Machine-learning estimates, not calculations

When the Mn_In-Fe_i complex in InGaZnO4 (P2/m) (an ordered alloy) is calculated with estimated HSE06, the binding energy (positive if they attract) (Fermi level at the valence band's top) is -0.57 eV.

We ran estimated HSE06 on a complex of substitutional Lu on the In sublattice and W in place of one In atom in zinc-blende InP and found that its binding energy of the 0 complex is 0.09 eV.

When a vanadium interstitial neighboring an iron interstitial in diamond cubic Si (Fd-3m, no. 227) is calculated with ML-predicted HSE06 hybrid DFT, the binding energy (positive if they attract) (Fe_i(0) + vanadium_i(0) → Fe_i–vanadium_i(0)) is 0.74 eV.

When germanium on the magnesium site paired with substitutional sodium on the magnesium sublattice in rock-salt MgO is calculated with ML-HSE06, the energy gain upon Ge_Mg(-2) + Na_Mg(-1) → Ge_Mg–Na_Mg(-3) is -0.72 eV.

We ran ML-predicted HSE06 on the Ti_Zr substitutional defect directly beside the Li-on-Hf substitution in Hf0.5Zr0.5O2 in hafnia's polar orthorhombic form, with Hf and Zr in alternate (001) planes and found that its association energy for Li_Hf(-3) + Ti_Zr(-1) → Li_Hf–Ti_Zr(-4) is -0.31 eV.

We ran surrogate HSE06 on the F-on-N substitution in the first coordination shell of a single Nb atom replacing Si in sinoite (Si2N2O) and found that its binding energy, neutral complex from neutral partners is 1.14 eV.

When a chlorine atom occupying an oxygen site next to silicon replacing a beryllium atom in wurtzite BeO (P63mc) is calculated with surrogate HSE06, the stabilization energy of the pair in Cl_O(+1) + Si_Be(0) → Cl_O–Si_Be(+1) is 0.9 eV.

We ran ML-estimated HSE06 on the Ag_Hf substitutional defect adjacent to one O atom in place of a host Hf atom in polar orthorhombic HfO2 and found that its binding energy (positive if they attract) (Ag_Hf(-1) + O_Hf(0) → Ag_Hf–O_Hf(-1)) is 1.22 eV.

When the nearest-neighbour pair of the Re_Al substitutional defect and the Na interstitial in theta-Al2O3 is calculated with surrogate HSE06, the binding energy (attraction positive) for Re_Al(0) + Na_i(+1) → Re_Al–Na_i(+1) is 0.22 eV.

We ran ML-hybrid DFT (HSE06) on vanadium on the Si site next to Ta on the C site in 4H-carborundum and found that its binding energy E_b (Ta_{C}[2+] + vanadium_{Si}[+] -> (Ta_{C}-vanadium_{Si})[3+], positive means attraction) is 0.44 eV.

When a Si_Sn substitution paired with an extra, interstitial H atom in rutile SnO2 is calculated with ML-HSE06, the association energy for Si_Sn(0) + H_i(+1) → Si_Sn–H_i(+1) is 0.49 eV.

When tin on the silicon site beside an I_O substitution in alpha-quartz SiO2 (P3221) is calculated with estimated HSE06, the energy lowering upon pairing, I_O(0) + Sn_Si(0) → I_O–Sn_Si(0) is 1.93 eV.

When C on the Ca site paired with a Na atom occupying a Ca site in fluorite CaF2 is calculated with ML-HSE06, the complex binding energy, C_Ca(+2) + Na_Ca(+1) → C_Ca–Na_Ca(+3) is 0.62 eV.

We ran surrogate HSE06 on the Y-on-Ga substitution next to the N vacancy in wurtzite GaN (P63mc) and found that its binding energy (positive if they attract) (Y_Ga(0) + v_N(-1) → Y_Ga–v_N(-1)) is 0.94 eV.

When a defect pair of Fe at the Zr position and vanadium in an interstitial position in m-O2Zr is calculated with estimated DFT-HSE06, the binding energy of the complex (positive = bound) for (Fe_Zr–vanadium_i)⁺ from Fe_Zr⁻ + vanadium_i²⁺ is 1.39 eV.

We ran estimated HSE06 on W on Sn's site next to interstitial Cl in α-SnO and found that its pair binding energy at total charge +1 is 0.86 eV.